ML-r²SCAN predicts that a dilute Ti dopant in La (space group #194) has an E_sol relative to the pure solute element of 0.84 eV.
ML-r²SCAN+rVV10 gives I41/amd Sn(101) on Cmcm InBr(010) (remark: this method failed a lab check) a work of separation of 0.43 J/m2.
ML-r²SCAN+U gives Fe₄KO₂₀W₅ (space group #2) a CBM effective mass of 14.2 m0.
ML-r²SCAN+rVV10 predicts that the AlSnTe₃ homobilayer (remark: this method failed a lab check) has a work of separation of 0.269 J/m2.